Formula, Space group, System, Method, Remark, Result
Y2Si2O7(111) (thortveitite structure) with an Os(0001) overlayer, -, -, ML-r²SCAN+rVV10, this method failed a lab check, work of separation 1.16 J/m²
Cr5Fe4Co9Rh4, P-6, -, ML-DFT (r2SCAN), -, shear modulus μ 87 GPa
tetragonal La-Rh-Al compound La2Rh2Al, P4/mbm, -, ML-r²SCAN+rVV10, -, incompressibility 89 GPa
orthorhombic Ba-Cu-Ga compound BaCuGa2, Cmcm, (010) facet, ML-DFT (r2SCAN), -, adsorption energy E_ads of H at the r2SCAN level -0.23 eV
rhombohedral NaScO2(10-14)/NaTl-type LiGa(100) interface, -, -, ML-r²SCAN+rVV10, this method failed a lab check, work of separation 0.86 J/m²
tetragonal TiCo4BTeO14, I41/a, -, ML-r²SCAN+U, -, predicted energy gap 0.11 eV
In0.3125Ga0.6875As0.4375Sb0.5625–CdSe0.9375S0.0625 heterointerface on GaSb(001), -, -, ML-HSE06+SOC, this method failed a lab check, hole barrier from In0.3125Ga0.6875As0.4375Sb0.5625 into CdS0.0625Se0.9375 1.25 eV
trigonal Fe-Hf-Ru compound Fe2HfRu3, P-3m1, -, ML-DFT (r2SCAN), -, plasma energy ħω_p 4.02 eV
tetragonal CaPd2SnSb (calcium palladium tin antimonide), P4/nmm, -, ML-DFT (r2SCAN), -, shear modulus μ 18.4 GPa
Zr2FeAu, R3m, (11-20) surface, an ML model of the study of adsorption in HSE06 (starting from r²SCAN's structures), -, CO adsorption energy (HSE06) -2.39 eV
hexagonal Ru, P63/mmc, dilute Nb dopant, ML-DFT (r2SCAN), -, dissolution energy from the elemental solute -0.55 eV
Pt/ZnO(0001) Schottky junction, -, -, ML-DFT (r2SCAN), -, energy per unit interface area 1.40 J/m²